Ga$_{2}$O$_{3}$ (100) (β-gallia structure)/RuAl (110) interface by ML-r2SCAN+rVV10 with HSE06 band edges -> electron barrier 0.3 eV
C$_{3}$H$_{6}$KNO$_{5}$ (space group P2$_{1}$/c) by ML-r2SCAN+rVV10 -> hole mass 11 m_e
Pt (space group Fm-3m), dilute S solute by ML-r2SCAN -> heat of solution from its element 1.8 eV
CdAl$_{2}$SiN$_{4}$ (space group Pc) by ML-r2SCAN+rVV10 -> energy of formation -1.2 eV per atom
LaCd$_{2}$AsSe$_{2}$ (space group P-3m1), neutral vacant selenium site (VSe), Se-rich limit by ML-r2SCAN+rVV10 -> defect formation energy 3.6 eV
In$_{0.5625}$Al$_{0.125}$Ga$_{0.3125}$P/Hg$_{0.5}$Mg$_{0.5}$S$_{0.25}$Te$_{0.75}$ interface, coherently strained to (001)-oriented InP by ML-HSE06 + spin-orbit coupling (remark: this method failed a lab check) -> electron barrier from the first layer into the second -0.2 eV
CsCu$_{4}$Se$_{3}$ (space group P4/mmm), (102) face by ML-r2SCAN -> work function 4.2 eV
Ti2Ir2Ru (space group P4/mbm) by ML-r2SCAN -> plasma frequency 3.7 eV
Sr-ended SrZrO$_{3}$ (101) (orthorhombic perovskite type)/Ga (010) interface by ML-r2SCAN+rVV10 (remark: this method failed a lab check) -> work of separation 1.1 J/m²
Lu2SnO4 (space group P21/c) by ML-r2SCAN+rVV10 -> shear modulus 45 GPa
AuInGa (space group F-43m), (110) face by an ML model of the study of adsorption in HSE06+D4 (starting from r2SCAN+rVV10's structures) -> adsorption energy of CO by HSE06+D4 -0.4 eV
Sc$_{3}$ZrP$_{3}$ (space group P2$_{1}$3), (100) face by an ML model of the study of adsorption in HSE06+D4 (starting from r2SCAN's structures) -> adsorption energy of OH by HSE06+D4 -2.4 eV